Estimated by a model fitted to DFT

IrGe(001) (Pnma) on a Cr₅B₃(001) (I4/mcm) substrate by ML-estimated r²SCAN+rVV10 → work of separation 4.5 J/m²
Ba₃SnO(100) (Pm3̄m) on a Ni₃N(0001) (P6₃22) substrate by ML-estimated r²SCAN+rVV10 → work of separation 2.3 J/m²
Rh(001) bonded to CoSi₂(110) by ML-estimated r²SCAN+rVV10 (remark: this method has passed no lab check, and failed one on pairs that react) → work of separation 4.7 J/m²
MgPd(100) (Pm3̄m) on an AlInP₂(100) (P4̄m2) [zincblende (110)] substrate by ML-estimated r²SCAN+rVV10 (remark: this method failed a lab check: work of separation) → work of separation 2.4 J/m²